Estimates, from a fitted model

ML-estimated atomic volume [Å³/atom]
Cs2Cd3H2Br8O, 29.8
K3TiN4Br, 20.8
NaPbCl4, 28.2
AgH5C2S2O3, 11.71
Cu3Fe4N12Pr, 11.27
Cs12Sn8Ge0.9Si0.1O4, 38.1
VSnRh [P-62m], 17.69
K3Ni2AsO6, 15.55